Rough figures, taken from calculations and perturbed at random.

Question: For SnS2/BiTeBr bilayer (remark: this method failed a lab check: barrier for holes), what is the valence band offset (BiTeBr relative to SnS2) in approximate r²SCAN+rVV10 with HSE06 band edges? Answer: 0.11 eV.
In the approximate r²SCAN+rVV10 with HSE06 band edges description of Fm-3m BaSe(100) grown on R-3m KPrTe2(10-14) (remark: 4f levels left out), the valence band offset (BaSe relative to KPrTe2) is -1.3 eV.
In approximate r²SCAN with HSE06 band edges, the electron injection barrier associated with the ZnO(10-10)–PtGe2 interface (remark: this method failed its lab check) is 0.23 eV.
The segregation energy normalized by the number of defects that approximate LDA (VASP, on a learned potential's structure, mesh ang: 21) assigns to a Σ17(223) grain boundary in Ir with H in hole 2 and C in hole 3 and N for its roomy atom and P for its tight atom is -1.2 eV.
Here the pair binding energy (neutral defects, positive means attraction) for Sn on In's site next to a vacancy of In in CuAu-I ordered InGaAs2 (P-4m2, an ordered alloy) (remark: Sn_In–v_In can rearrange into a lower defect; v_In can rearrange into a lower defect) is given by approximate HSE as about 0.93 eV.
Question: For migration of the As_{C}–V_{C} pair in diamond-cubic C (singly negative) (remark: r2SCAN's barrier changed by -0.77 eV from the smaller supercell to the larger, so it may not be converged in the cell's size), what is the highest saddle-point energy for solute jumps in approximate r²SCAN? Answer: 8.6 eV.
Evaluating the work per unit area to separate the interface into two free surfaces for C2/m Al2O3(100) with a P-4m2 Si3Ge(210) [diamond structure (310)] overlayer with approximate r²SCAN+rVV10 gives 0.9 J/m².
Checked the approximate PBE0 pair binding energy (F_{O} (q = +1) + Li_{Be} (q = -1) ⇌ (F_{O}–Li_{Be}) (q = 0), positive means attraction) for the F–Li complex (FO–LiBe) in bromellite (BeO) and got 1.33 eV.
Approximate r²SCAN puts the lowest total energy found for defects 4.92 Å apart minus that of the nearest pair in the -4 charge state for the C–Ca complex (CO–CaHf) in monoclinic HfO2 at about -1.00 eV.
If you need the solute energy difference (germanium interior minus silicon interior) for aluminum substituted for germanium or silicon at the interface of Ge grown on Si(001) (incorporated dose: 1.69x10^14 at/cm2), approximate HSE gives -0.77 eV.
